| formula | symmetry | theory | net moment [μB/atom] |
|---|---|---|---|
| Rb3AgO2F2 | Immm, no. 71 | ML-HSEsol | 0.00 |
| Li13Cr3Al2Si10HF10 | P4/mmm | ML-r2SCAN meta-GGA | 0.00 |